Rough figures, taken from calculations and perturbed at random

compound; symmetry; system; theory; remark; result
theta-Al2O3; C2/m; Hf on Al's site next to N on O's site; approximate hybrid DFT (HSE06); -; binding energy (positive if they attract) (Hf_Al(0) + N_O(-1) → Hf_Al–N_O(-1)) 0.77 eV
As1 Ga1; -; (Cu(Ga)–Ga(As)) defect complex; approximate hybrid DFT (HSE06); Cu_Ga–Ga_As can rearrange into a lower defect; binding energy (positive if they attract) (Cu_Ga(-1) + Ga_As(-1) → Cu_Ga–Ga_As(-2)) 1.13 eV
3C-SiC; -; diffusion of Si-site Ge via Si vacancies, q = 0, unpaired electrons: 2; approximate hybrid DFT (HSE06); -; migration barrier (in all three dimensions) 5.59 eV
bulk 2H-MoS₂; -; diffusion of interstitial Au, q = +1; approximate DFT (r2SCAN); r2SCAN's barrier changed by -0.11 eV from the smaller supercell to the larger, so it may not be converged in the cell's size; migration barrier (within the (0 0 1) plane) 0.34 eV
cuprite Cu₂O; -; (Mg(Cu)–Zn(Cu)) defect complex; approximate hybrid DFT (HSE06); "the host may rearrange around Mg_Cu–Zn_Cu(+1); the host may rearrange around Mg_Cu–Zn_Cu(0)"; transition level above valence band (+1/0) 1.14 eV
monoclinic HfO₂; P2₁/c; (C(O)–La(Hf)) defect complex; approximate hybrid DFT (HSE06); -; binding energy (positive if they attract) (C_O(-1) + La_Hf(-1) → C_O–La_Hf(-2)) 0.31 eV
monoclinic ZrO₂; P2₁/c; (Ge(Zr)–Sr(Zr)) defect complex; approximate hybrid DFT (HSE06); "the host may rearrange around Ge_Zr–Sr_Zr(0); the host may rearrange around Sr_Zr(0)"; binding energy (positive if they attract) (Ge_Zr(0) + Sr_Zr(0) → Ge_Zr–Sr_Zr(0)) 1.56 eV
β-Si₃N₄; -; (C(N)–Vac(N)) defect complex; approximate hybrid DFT (HSE06); "C_N–v_N(-4) may not be converged; at or just beyond a band edge in HSE06"; transition level above valence band (-3/-4) 6.24 eV